{"compound": "4H-SiC/amorphous Zr0.7Hf0.3O1.71N0.19 interface", "method": "ML-r2SCAN with hybrid band edges", "remark": "a learned potential made the glass; this method failed a lab check", "conduction band offset (Zr0.7Hf0.3O1.71N0.19 minus 4H-SiC) [eV]": 0.2}
{"compound": "GaSb/amorphous HfxSi1−xO2 (x = 0.6) interface", "method": "ML-r2SCAN with hybrid band edges", "remark": "a learned potential made the glass; this method failed a lab check", "conduction band offset (Hf0.6Si0.4O2 minus GaSb) [eV]": 2.9}
{"compound": "amorphous Ga0.7Sc0.3O1.5 on monolayer WS2", "method": "ML-r2SCAN with hybrid band edges", "remark": "a learned potential made the glass; this method failed a lab check", "conduction band offset (Ga0.7Sc0.3O1.5 minus WS2) [eV]": 0.6}
{"compound": "amorphous SnTe2 on monolayer MoS2", "method": "ML-r2SCAN with hybrid band edges", "remark": "a learned potential made the glass; this method failed a lab check", "conduction band offset (SnTe2 minus MoS2) [eV]": 1.1}
{"compound": "amorphous Ge0.6Ba0.4O1.6 on GaN", "method": "ML-r2SCAN with hybrid band edges", "remark": "a learned potential made the glass; this method failed a lab check", "conduction band offset (Ge0.6Ba0.4O1.6 minus GaN) [eV]": 1.3}
{"compound": "Si/amorphous Y0.6Pr0.4O1.5 interface", "method": "ML-r2SCAN with hybrid band edges", "remark": "a learned potential made the glass; this method failed a lab check; 4f levels left out", "conduction band offset (Y0.6Pr0.4O1.5 minus Si) [eV]": 1.7}
{"compound": "GaN/amorphous Ti0.9Sc0.1O1.95 interface", "method": "ML-r2SCAN with hybrid band edges", "remark": "a learned potential made the glass; this method failed a lab check", "conduction band offset (Ti0.9Sc0.1O1.95 minus GaN) [eV]": 0.7}
{"compound": "amorphous Be0.7La0.3O1.15 on 4H-SiC", "method": "ML-r2SCAN with hybrid band edges", "remark": "a learned potential made the glass; this method failed a lab check", "conduction band offset (Be0.7La0.3O1.15 minus 4H-SiC) [eV]": 1.1}
{"compound": "GaN/amorphous N0.9Hf0.1O2.45 interface", "method": "ML-r2SCAN with hybrid band edges", "remark": "a learned potential made the glass; this method failed a lab check", "conduction band offset (N0.9Hf0.1O2.45 minus GaN) [eV]": 2.6}
{"compound": "GaSb/amorphous La0.7Zn0.3O1.16N0.13 interface", "method": "ML-r2SCAN with hybrid band edges", "remark": "a learned potential made the glass; this method failed a lab check", "conduction band offset (La0.7Zn0.3O1.16N0.13 minus GaSb) [eV]": 1.7}
{"compound": "1L MoS2/amorphous GexZr1−xS2 (x = 0.9) interface", "method": "ML-r2SCAN with hybrid band edges", "remark": "a learned potential made the glass; this method failed a lab check", "conduction band offset (Ge0.9Zr0.1S2 minus MoS2) [eV]": 1.3}
{"compound": "GaN/amorphous Tb0.9Hf0.1Se1.55 interface", "method": "ML-r2SCAN with hybrid band edges", "remark": "a learned potential made the glass; this method failed a lab check; 4f levels left out", "conduction band offset (Tb0.9Hf0.1Se1.55 minus GaN) [eV]": 0.9}
{"compound": "4H-SiC/amorphous Sc0.6Zr0.4O1.03N0.44 interface", "method": "ML-r2SCAN with hybrid band edges", "remark": "a learned potential made the glass; this method failed a lab check", "conduction band offset (Sc0.6Zr0.4O1.03N0.44 minus 4H-SiC) [eV]": -0.1}
{"compound": "Ge/amorphous Si0.6Hf0.4O1.45N0.36 interface", "method": "ML-r2SCAN with hybrid band edges", "remark": "a learned potential made the glass; this method failed a lab check", "conduction band offset (Si0.6Hf0.4O1.45N0.36 minus Ge) [eV]": 3.1}
{"compound": "Ge/amorphous Ho2O3 interface", "method": "ML-r2SCAN with hybrid band edges", "remark": "a learned potential made the glass; this method failed a lab check; 4f levels left out", "conduction band offset (Ho2O3 minus Ge) [eV]": 2.4}
{"compound": "GaAs/amorphous Hf0.9Al0.1O1.95 interface", "method": "ML-r2SCAN with hybrid band edges, after melting in r2SCAN", "remark": "this method failed a lab check", "conduction band offset (Hf0.9Al0.1O1.95 minus GaAs) [eV]": 2.1}
{"compound": "GaN/amorphous Al0.5Sc0.5O0.91N0.39 interface", "method": "ML-r2SCAN with hybrid band edges", "remark": "a learned potential made the glass; this method failed a lab check", "conduction band offset (Al0.5Sc0.5O0.91N0.39 minus GaN) [eV]": 1.6}
{"compound": "amorphous Si0.6Hf0.4O1.71N0.19 on GaN", "method": "ML-r2SCAN with hybrid band edges", "remark": "a learned potential made the glass; this method failed a lab check", "conduction band offset (Si0.6Hf0.4O1.71N0.19 minus GaN) [eV]": 2.9}
{"compound": "1L MoSe2/amorphous Ga0.6Nb0.4O1.9 interface", "method": "ML-r2SCAN with hybrid band edges", "remark": "a learned potential made the glass; this method failed a lab check", "conduction band offset (Ga0.6Nb0.4O1.9 minus MoSe2) [eV]": 0.5}
{"compound": "4H-SiC/amorphous Si0.8Lu0.2O1.63N0.18 interface", "method": "ML-r2SCAN with hybrid band edges", "remark": "a learned potential made the glass; this method failed a lab check", "conduction band offset (Si0.8Lu0.2O1.63N0.18 minus 4H-SiC) [eV]": 2.2}
{"compound": "amorphous Ge0.6Hf0.4O1.22N0.52 on monolayer WS2", "method": "ML-r2SCAN with hybrid band edges", "remark": "a learned potential made the glass; this method failed a lab check", "conduction band offset (Ge0.6Hf0.4O1.22N0.52 minus WS2) [eV]": 0.8}
{"compound": "GaN/amorphous B0.8Dy0.2O1.5 interface", "method": "ML-r2SCAN with hybrid band edges", "remark": "a learned potential made the glass; this method failed a lab check; 4f levels left out", "conduction band offset (B0.8Dy0.2O1.5 minus GaN) [eV]": 3.8}
{"compound": "amorphous Si0.9In0.1O1.95 on Si", "method": "ML-r2SCAN with hybrid band edges", "remark": "a learned potential made the glass; this method failed a lab check", "conduction band offset (Si0.9In0.1O1.95 minus Si) [eV]": 2.0}
{"compound": "GaN/amorphous Ta0.9Hf0.1O1.49N0.64 interface", "method": "ML-r2SCAN with hybrid band edges", "remark": "a learned potential made the glass; this method failed a lab check", "conduction band offset (Ta0.9Hf0.1O1.49N0.64 minus GaN) [eV]": 0.6}